# Output of a DFT surrogate for materials that may not exist

Task: estimate the ML-r²SCAN result for the (112) surface of Fe4Sn3 [C2/m].
Answer: vacuum work function 4.42 eV